Properties predicted by machine learning for materials that may not exist (not simulated directly):

When amorphous Si59N12O13H16 (density 2.523 g/cm³) is calculated with ML-r2SCAN+rVV10 (remark: a learned potential made the glass), the Young's modulus is 124 GPa. When Ca4PdAu3 (Immm) is calculated with ML-DFT-r2SCAN, the predicted band gap is 0.00 eV.